| Crystal | Space group | Case | Theory | Remark | Result |
|---|---|---|---|---|---|
| In0.0625Al0.9375N/Al0.3125Ga0.6875N on GaN(0001) | - | - | ML-HSE06 + SOC | this method failed a lab check | electron barrier from the first layer into the second -0.6 eV |
| PdPb2 on AlN(0001) | - | - | ML-r2SCAN with HSE06 band edges | this method failed a lab check | electron barrier 2.3 eV |
| CrMo2N6H6 | P63/mcm | - | ML-r2SCAN+rVV10 | - | estimated band gap 1.3 eV |
| Pd(111) contact to ML MoS2 | - | - | ML-r2SCAN+rVV10 | - | unrelaxed work of separation 1.5 J/m² |
| ZnSiN2 | Pna21 | Co on Zn's site | ML-r2SCAN with HSE06 band edges | further charges may be stable | transition level above valence band (0/-1) 4.0 eV |
| MgAl6ZnIn6Cu4 | P3m1 | - | ML-r²SCAN | - | formation energy -0.1 eV/atom |
| Co2GaGe | P4/mmm | (112) surface | ML-r²SCAN | - | surface energy 1.1 J/m2 |
| K2LiVO4 (potassium lithium vanadium oxide) | P21/c | - | ML-r²SCAN | without LO-TO splitting | highest zone-center phonon 915 cm-1 |
| Ba3Nb on amorphous Al2O3 | - | - | ML-r²SCAN | a learned potential made the glass | unrelaxed work of separation 2.5 J/m² |
| CrS2IO8 | C2/m | - | ML-r2SCAN+rVV10 | - | static dielectric constant 8 |
| Pb2AlNbO6 (lead aluminum niobium oxide) | Fm-3m | (1 1 0) surface plane | ML-r²SCAN | - | surface energy 1.0 J/m2 |
| amorphous Sn0.9Lu0.1O1.5 on GaN | - | - | ML-r2SCAN with hybrid band edges | a learned potential made the glass; this method failed a lab check | electron barrier -1.1 eV |
| CaAg2WS4 (calcium silver tungsten sulfide) | P1 | - | ML-r²SCAN | - | electronic permittivity by r2SCAN 8.0 |
| InxAl1−xP (x = 0.625)/GaAs1−xPx (x = 0.0625) interface, strained to AlAs (001) | - | - | ML-HSE06 + SOC | this method failed a lab check | hole barrier from the first layer into the second -0.6 eV |
| ScCu2Ga on Si(001), with segregated La | - | - | ML-r2SCAN with HSE06 band edges | this method failed a lab check | electron barrier 0.1 eV |
| KSrMnF5 (potassium strontium manganese fluoride) | C2/c | - | ML-r2SCAN+U+rVV10 | - | formation energy -3.4 eV/atom |
| R-3c IrF3(01-12) on P3121 GaPO4(0001) | - | - | ML-r2SCAN+rVV10 with HSE06 band edges | - | valence offset (film less substrate) 2.3 eV |
| Ca8TaNb3Co4O24 | P1 | (1 0 1) surface plane | ML-r²SCAN | - | surface energy 1.4 J/m2 |
| Ti-Zn-In compound Ti5ZnIn2 | I4/mmm | - | ML-r²SCAN | - | plasma frequency 2.6 eV |
| amorphous 62.9SiO2–34GeO2–3.1La2O3 (mol%) | - | - | ML-r2SCAN+rVV10 | a learned potential made the glass | Young's modulus 58 GPa |
| HfH2 on GaP(110) | - | - | ML-r²SCAN | - | interface energy 0.8 J/m² |
| Al2O3–crystalline Y interface, with 4.5 O/nm² at the interface | - | - | ML-r²SCAN | a learned potential made the glass | unrelaxed work of separation 3.8 J/m² |
| monolayer PtS2 on Cr(100) | - | - | ML-r2SCAN+rVV10 with HSE06 band edges | this method failed a lab check | electron barrier 1.9 eV |
| Ag2CdSiTe2S2 | C2 | interstitial cadmium (Cd_i) | an ML model of the study of a defect (r2SCAN+rVV10, against HSE06's band edges) | further charges may be stable | defect's formation energy in mid-gap, under the growth that favours it 2.1 eV |
| AlSb(001) with an YGa2 overlayer | - | - | ML-r²SCAN | - | interface energy 0.3 J/m² |
| Hf3Ge2 on Ga2AsP(001) | - | - | ML-r2SCAN with HSE06 band edges | this method failed a lab check | electron barrier 1.0 eV |
| CaGeO3 | P21/c | As on O's site | ML-r2SCAN+rVV10 with HSE06 band edges | further charges may be stable | transition level above valence band (0/-1) 3.3 eV |
| Ir(B) alloy at 550 K | - | - | ML-r²SCAN | - | free energy of segregation to grain boundaries -1.7 eV |
| HfxGe1−xO2 (x = 0.6)–GaN interface | - | - | ML-r2SCAN with hybrid band edges | a learned potential made the glass; this method failed a lab check | electron barrier 1.7 eV |
| TaB2(10-11) [P6/mmm] on top of Y2SiO5(20-1) [C2/c] | - | - | ML-r2SCAN+rVV10 with HSE06 band edges | this method failed a lab check | electron barrier 2.4 eV |
| Li2NpGe2 (lithium neptunium germanide) | I4/mmm | (0 0 1) surface plane | ML-LDA | - | surface energy 1.3 J/m2 |
| Ag3NbTe2S2 | Cmm2 | cobalt-for-niobium substitution (Co_Nb) | ML-HSE06 | further charges may be stable | transition level above valence band (0/-1) 0.3 eV |